All values below are estimates from a machine-learned model of what the named method would give, not calculations or measurements. Some random noise has been added.

We report the ML-r2SCAN relaxed work of separation (impurity left on the energetically preferred surface) for an overlayer of Mo(110) on Sr-ended orthorhombic perovskite-type SrHfO3(101) with S at an areal density of 12.1 nm^-2 at the buried interface (remark: not checked against measurements) as 0.6 J/m2.
In ML-r2SCAN, the best-site segregation energy (interface minus semiconductor interior) associated with an interstitial F atom at the buried interface of ZrSi-covered Ge(110) (remark: an idealized interface) is -1.35 eV.
With ML-r2SCAN, the segregation energy (negative when the best interface site is more stable than a site inside the semiconductor) for Zn on the Ge sublattice at the Sc5Si3 (Mn5Si3 type)/Ge(001) interface (remark: an idealized interface) is -1.2 eV.
For reference, the ML-r2SCAN+rVV10 relaxed interfacial work of separation for an interface holding an amount of Cr equivalent to 0.57 ML between Au(111) and FeB-type TiSi(001) (remark: this method has passed no lab check, and failed one on pairs that react) is 3.5 J/m².
The ML-HSE06 data give the sequential binding energy (energy with which the preformed neutral cluster holds one further neutral interstitial) for the defect in silicon made by adding one Cl atom in an interstitial position to a vacancy decorated with two Bi on adjacent substitutional sites as about 3.5 eV.
